Estimates, from a fitted model

Columns: ML-estimated volume per atom [Å³]; ML-estimated polycrystalline shear modulus [GPa]; ML-estimated total thermal conductivity [W/(m K)]
C8Cl7BrO2Ru is 21.6 4.31 1.45
Be₂FeSCl₁₁ is 25.0 6.7 1.32
InH₃C₅I₂Br₂As is 21.9 6.0 1.43
Sr₂GaP₄HO₁₄ is 11.88 39.3 1.49
Na₂DyO₃ is 13.48 47.6 4.06
ZnC6Se2NS5F6 is 18.13 5.9 1.50
KLiV₂O₆ is 14.36 16.7 2.00
HfTi₂Fe₂Sb₂O₁₄ is 11.02 93 4.63
Mg5Sn2P6 is 21.7 33.7 2.40
BaScGe₃O₈(ORb) is 15.45 39.8 1.92
Na3Nd2B3O9 is 12.11 34.5 1.71
KAgMoH₂S₅ is 21.3 8.6 0.88
Fe₄CuBi₄IrO₁₅ is 12.96 38.3 2.31
Ca₃SiH₁₂S₂O₁₇ (P6₃/mmc) is 9.88 19.3 1.22
NaSi₅O₄N₂H₅ is 12.62 19.3 2.79
Yb2AlO4F is 11.93 75 4.01
TaAu₃ is 16.83 57 38.2
AgLuF₄ is 13.64 28.1 1.51
Cs₃NdTa₃Cl₂₁ is 29.9 6.5 0.50
Cr5Ga3 is 13.29 71 5.5
Pr7BV2O17 is 14.37 49.7 1.41
YbScHfPtFe2 is 17.75 47.5 4.79
Yb₁₁Mo₄O₂₂ is 13.01 62 4.34
F₄Ga is 11.84 33.5 6.7
GdAlGeO5 is 11.78 71 3.52
CrH₉Cl₃N₃ is 11.35 11.5 1.89
InH₆C₂SeI₃ is 20.5 5.0 1.00
LuSiFe is 16.69 61 7.3
K3ZrVO8 (Cm) is 15.59 21.2 1.38
MnSi₂AgO₆ is 11.18 47.8 2.70
SrCl₂O₆ is 15.37 12.4 1.69
Na2LaO3 (C2/c) is 14.96 37.7 2.89